Estimates, from a fitted model

# ML-estimated lattice constant a [Å]; ML-estimated bulk modulus [GPa]
Mo5Si0.14B2.86 (I4/mcm) 6.27 302
cubic SrSiCs (P2₁3) 9.1 22.2
hexagonal TaBaSe₂ (P6₃/mmc) 4.76 62
rhombohedral Ca₃N₀.₁₂B₁.₈₈O₆ (R3̄c) 10.6 92
tetragonal Cs₂BaPt₂C₈N₈ (P4/mmm) 7.3 20.5
cubic HoPtTe (F4̄3m) 6.7 104
rhombohedral BaSiNi₅ (R3̄m) 5.27 109
tetragonal Cd₂Ge₂Pb (P4/mbm) 6.04 52
rhombohedral La₆WSe₁₂ (R3̄) 12.3 61
cubic NiFe₀.₇₉Al₁.₂₁O₄ (Fd3̄m) 8.8 198
Ca2TmMoO6 (Fm-3m) 7.8 143
cubic CsC₂RhO₆ (Pm3̄m) 6.05 47.9
hexagonal Ba₂B₂PH₃F₁₈ (P6₃/mmc) 8.3 21.4
tetragonal SrSe₂ (I4/mcm) 6.4 47.4
Zr6Al16Rh7 (Fm-3m) 9.3 150
tetragonal TbBrO (P4/nmm) 3.90 49.2
cubic antiperovskite Li₃IO 4.41 42.9
tetragonal HoGe₂Ru₂ (I4/mmm) 4.18 136
RbBiCl3 (P63cm) 9.2 19.1
tetragonal Dy₅Nb₅Al₁₂Fe₄Au₆ (P4/mmm) 5.43 127
tetragonal BaCl₄Cr (I4/mcm) 7.7 28.5
rhombohedral bismuth monophosphide (R3m) 4.24 44.6
tetragonal CaPbCl₆ (P4₂/mmc) 8.3 17.8